| compound | space group | functional | DOS at the Fermi level [per eV per atom] |
|---|---|---|---|
| scandium tantalum manganese carbide (Sc4Ta2Mn3C18) | Pbam, orthorhombic | ML-DFT (r2SCAN) | 0.195 |
| Y-Pd-In compound Y3Pd4In7 | C2/m, monoclinic | ML-DFT (r2SCAN) | 0.433 |
| BaY3(TiO3)4 | R32 | ML-DFT (r2SCAN) | 0.179 |
| yttrium ruthenium antimonide (Y5Ru2Sb) | I4/mcm, tetragonal | ML-DFT (r2SCAN) | 0.82 |